Surrogate-model predictions

formula & functional & remark & work of separation W$_{sep}$ [J/m^2] \\
\hline
hexagonal YCu$_5$(10-10) on rhombohedral Ti$_2$O$_3$(01-12) & estimated r²SCAN+rVV10 & - & 1.99 \\
hexagonal MoTe$_2$(0001) on SnSe(010) [Cmcm] & estimated r²SCAN+rVV10 & - & 0.4 \\
cubic HoTl(100) on L12 VIr$_3$(100) & estimated r²SCAN+rVV10 & - & 4.69 \\
orthorhombic perovskite-structured NaTaO$_3$(010)–Ru(0001) interface & estimated r²SCAN+rVV10 & this method failed a lab check: a work of adhesion's change between two substrates & 0.94 \\
D022 NbGa$_3$(101) on hexagonal V$_2$AlC(0001) & estimated r²SCAN+rVV10 & - & 4.33 \\
rock salt-structured ZrC(110)–Co(0001) interface & estimated r²SCAN+rVV10 & this method has passed no lab check, and failed one on pairs that react & 4.27 \\
monoclinic NbSe$_3$(001) on hexagonal HfB$_2$(10-11) & estimated r²SCAN+rVV10 & - & 1.72 \\
cubic ScPt(110) on tetragonal NbP(001) & estimated r²SCAN+rVV10 & - & 3.28 \\
tetragonal CoPt(001) on hexagonal NbN(10-11) & estimated r²SCAN+rVV10 & - & 4.08 \\
orthorhombic NbB(001) on trigonal SnS$_2$(0001) & estimated r²SCAN+rVV10 & this method failed a lab check: work of separation & 2.44 \\
fcc Pd(111) on WC-type ZrTe(10-11) & estimated r²SCAN+rVV10 & - & 3.68 \\
hexagonal CdS(0001)A on hexagonal MgTe(11-20) & estimated r²SCAN+rVV10 & - & 0.36 \\
cubic Nb$_3$Ge(100) on tetragonal MoO$_2$(100) & estimated r²SCAN+rVV10 & - & 2.63 \\
cubic HfRu(110) on cubic TaC(100) & estimated r²SCAN+rVV10 & - & 3.37 \\
WC-type MoP(10-10) on tetragonal InGaSb$_2$(001) [zincblende (100)] & estimated r²SCAN+rVV10 & this method failed a lab check: work of separation & 1.09 \\
bcc Na(110) on tetragonal CuAu(110) & estimated r²SCAN+rVV10 & - & 1.57 \\
I4/mmm SrGa4(112) on Pm-3m BaZrO3(100) & estimated r²SCAN+rVV10 & this method failed a lab check: work of separation & 1.1 \\
spinel ZnRh$_2$O$_4$(111) on hexagonal perovskite Ba$_5$Nb$_4$O$_{15}$(0001) & estimated r²SCAN+rVV10 & - & 1.98 \\
rhombohedral PdCoO$_2$(01-12) on monoclinic BiSe$_2$(100) & estimated r²SCAN+rVV10 & this method failed a lab check: work of separation & 1.15 \\
anti-ThCr2Si2-type Gd$_2$BiO$_2$(001) on cubic CaF$_2$(111) & estimated r²SCAN+rVV10 & this method failed a lab check: work of separation & 0.87 \\
fluorite-type DyH$_2$(111) on cubic YH$_2$(111) & estimated r²SCAN+rVV10 & - & 1.82 \\
Fm-3m Ag(100) on Pm-3m Ti3AlN(110) & estimated r²SCAN+rVV10 & - & 3.11 \\
tetragonal Ba$_3$In$_2$O$_6$(001) on tetragonal AgIn$_5$Se$_8$(001) & estimated r²SCAN+rVV10 & - & 0.46 \\
cubic LaCd(100) on monoclinic Ni$_3$Sn$_4$(100) & estimated r²SCAN+rVV10 & - & 2.82 \\
ilmenite-type CaSnO$_3$(01-12) on rhombohedral SrCN$_2$(01-12) & estimated r²SCAN+rVV10 & - & 1.1 \\
R-3m B6As(10-11) on Fm-3m HfO2(110) & estimated r²SCAN+rVV10 & - & 0.95 \\
InSe(0001) [P6$_3$/mmc] on orthorhombic InS(101) & estimated r²SCAN+rVV10 & - & 0.28 \\
hexagonal Ta$_2$GaC(0001) on cubic YIr$_2$(110) & estimated r²SCAN+rVV10 & - & 5.32 \\
W2C(111) [Pbcn] on top of Tl2PtCl6(100) [Fm-3m] & estimated r²SCAN+rVV10 & this method failed a lab check: work of separation & 1.28 \\
cubic Laves phase ZrW$_2$(100) on cubic Nb$_3$Pt(110) & estimated r²SCAN+rVV10 & - & 4.93 \\
tetragonal Ta$_2$B(101) on B2 TbMg(100) & estimated r²SCAN+rVV10 & - & 3.3 \\
cubic NbC(100) on hexagonal PtSb(10-10) & estimated r²SCAN+rVV10 & - & 0.99 \\